Wherever a method is named below, the value is a machine-learned estimate of what it would give, not a calculation or measurement. Some random noise has been added.

Result for a vacant Ga site and a single Li atom replacing Ga in adjacent positions in the In0.5Ga0.5As, with In and Ga in alternate (001) planes (the real alloy is mostly random) lattice, ML-predicted HSE06 level, pair dissociation energy (energy needed to split the neutral pair into isolated neutral defects): 1.7 eV.
The ML-predicted r2SCAN best-site segregation energy for the Cl_i defect placed at the FeCo2Si-on-Si(110) interface (remark: an idealized interface) is -3.93 eV.
In this work, the binding energy of the added interstitial for a cluster of two B substituted next to a vacancy in Ge (Fd-3m) after capturing Cl at an interstitial site (remark: all defects neutral) at the ML-predicted HSE06 level is 3.9 eV.
The ML-predicted HSE06 data give the pair binding energy (neutral charge states, negative if unbound) for the Al interstitial paired with Si occupying one O site at nearest-neighbour distance in θ-Al2O3 as 3.7 eV.
The ML-predicted r2SCAN functional places the relaxed separation work for the interface between V(110) and X1 oxyorthosilicate-type La2SiO5(-101) containing 2.8e14 B atoms per square centimetre (remark: not checked against measurements) at about 1.34 J/m2.
The ML-predicted r2SCAN+rVV10 prediction for the relaxed adhesion energy (work per area to split the interface, minimized over which surface keeps the impurity) of Cu(111)/Hf-ended aluminium diboride-type HfB2(0001) with S at an areal density of 13.1 nm^-2 between film and substrate (remark: this method has passed no lab check, and failed one on pairs that react) is 1.7 J/m².
Method: ML-predicted HSE06; property: pair binding energy (neutral charge states, negative if unbound); structure: an extra Zr atom between lattice sites paired with the As_Al substitutional defect at nearest-neighbour distance in rhombohedral LaAlO3; value: 4.7 eV.
The predicted impurity-modified work of separation for a layer of Ru(0001) on a substrate of molybdite-type MoO3(100) with C at 5.2 atoms per nm² sandwiched between them (remark: this method failed a lab check: a work of adhesion's change between two substrates), using ML-predicted r2SCAN+rVV10, is 0.8 J/m².
If you need the interface segregation energy (lowest-energy interface site minus semiconductor bulk site) for substitutional B at the interface of Si(110) with an overlayer of HfZn2 (relaxed from COD 7221109) (remark: an idealized interface), ML-predicted r2SCAN gives -1.6 eV.
The ML-predicted r2SCAN+rVV10 value of the relaxed separation energy per unit area for Ba(110) in contact with B-ended VB2(0001) (aluminium diboride structure) across an interface containing 5.0e14 atoms/cm² of S (remark: this method has passed no lab check, and failed one on pairs that react) is 2.47 J/m2.
Note on Ge on a host lattice site next to an extra Mn atom between lattice sites in Si: neutral-pair binding energy (positive when the pair is more stable than its separate neutral parts) with ML-predicted HSE06 is 0.4 eV.
The interfacial segregation energy for interstitial vanadium located at the Si(110)/HfRh3 boundary (remark: an idealized interface), according to ML-predicted r2SCAN, is -2.73 eV.
